{"formula": "CsCdTeS3", "sg": "P21/c", "xc": "ML-r2SCAN+rVV10 shifted to the HSE06 gap", "estimated onset above band gap [eV]": 0.12}
{"formula": "Dy2Co3Si", "sg": "Pca21", "xc": "ML-r2SCAN meta-GGA", "lowest plasmon [eV]": 16}